These calculated values have been blurred a little, so none is exact

crystal & space group & system & method & remark & result \\
\hline
Cu & - & rhenium–vacancy pair moving on the copper sublattice & approximate r²SCAN & The lowest form has the vacancy as far from the guest as the definition allows, so they may repel, and be kept together only by the definition & migration barrier (in all three dimensions) 1.59 eV \\
Al1 N1 & - & point defect Hf(Al) & approximate HSE06 & - & transition level above valence band (+1/0) 4.62 eV \\
wurtzite ZnO & P63mc & Ag on Zn's site next to N on O's site & approximate HSE06 & at or just beyond a band edge in HSE06 & transition level above valence band (-1/-2) 2.06 eV \\
β-Ga2O3 & C2/m, no. 12 & F(O)–N(O) pair & approximate HSE06 & - & binding energy (positive if they attract) (between neutral defects) 2.7 eV \\